Learned estimates of DFT results for possibly hypothetical materials (not calculations):

[ML-r²SCAN] ordered TlMg₆Cd₂In₀.₅Al₀.₅Se₉ (space group Pm), neutral Cd monovacancy, in the cadmium-rich limit: defect formation energy = 0.80 eV
[ML-r²SCAN] Y7Ga5Sn4Bi7Rh7 (space group Pnma): energy of formation = -0.75 eV per atom
[ML-r2SCAN with HSE06's shift] melt-quenched amorphous Sn₄Ge (remark: a learned potential made the glass; this method failed a lab check): estimated Tauc gap = 0.33 eV
[ML-r²SCAN] In2WN4 (space group Pnma), temperature: 300: mean lattice thermal conductivity with one isotope of each element at 300 K by the Boltzmann equation in r2SCAN = 13.1 W/(m K)
[ML-r2SCAN+rVV10] Rb₃Ni₃Bi₄Au₃S₁₅ (space group C2/m): mean electron mass = 0.75 electron masses
[ML-r2SCAN+rVV10] hcp lutetium(0001) grown on cubic boron phosphide (110) (remark: this method failed a lab check): work of separation = 3.35 J/m²
[ML-r²SCAN] OsSi₂P₄ (space group Cm): shear modulus = 111 GPa
[ML-HSE06 with spin–orbit coupling] junction between ZnS₀.₃₇₅Te₀.₆₂₅ and AlAs₀.₅₆₂₅P₀.₄₃₇₅ (substrate: Ge(110)) (remark: this method failed a lab check): hole barrier from the first layer into the second = 0.43 eV
[ML-GGA-PBEsol] PbY2O4 (space group Pnma), (010) surface: ionization potential = 4.86 eV
[ML-r²SCAN] intermetallic Fe₂Pt₈W (space group C2/m): plasma frequency = 3.01 eV
[ML-r²SCAN] amorphous SiO₂/HfO₂ stack with an oxide layer whose cations are 75% polonium and 25% yttrium (remark: a learned potential made the glass; this method failed a lab check; the HfO2 is largely crystalline): threshold shift = -0.780 V
[ML-HSE06 with spin–orbit coupling] junction between indium arsenide and Al₀.₆₈₇₅Ga₀.₃₁₂₅Sb (substrate: AlSb(001)) (remark: this method failed a lab check): hole barrier from the first layer into the second = -0.24 eV